Estimates from a network trained on simulations for materials that may not exist (not simulated directly)

We ran ML-r²SCAN+rVV10 on Se0.67Te0.33 glass (remark: a learned potential made the glass) and found that its E-modulus is 14.9 GPa.
We ran ML-r²SCAN+rVV10 on Si0.56Mg0.26K0.11Zn0.07Ox glass (remark: a learned potential made the glass) and found that its E-modulus is 67 GPa.
When W0.57Si0.43 glass (2.741 g/cm3) is calculated with ML-r²SCAN+rVV10 (remark: a learned potential made the glass), the E-modulus is 267 GPa.
When In0.8W0.16Zr0.04Ox glass is calculated with ML-r²SCAN+rVV10 (remark: a learned potential made the glass), the E-modulus is 95 GPa.
We ran ML-r²SCAN on B0.79Ta0.21 glass (remark: a learned potential made the glass; the modulus is about 15% above a fully relaxed glass's) and found that its E-modulus is 271 GPa.
When silicon magnesium oxynitride glass (Si0.78Mg0.22O1.273N0.338) is calculated with ML-r²SCAN+rVV10 (remark: a learned potential made the glass), the E-modulus is 107 GPa.
When Te0.52Zr0.38Y0.1Ox glass is calculated with ML-r²SCAN+rVV10 (remark: a learned potential made the glass), the E-modulus is 64 GPa.
When amorphous Hf40Al35Zr25 oxynitride with 50% N is calculated with ML-r²SCAN+rVV10 (remark: a learned potential made the glass), the E-modulus is 162 GPa.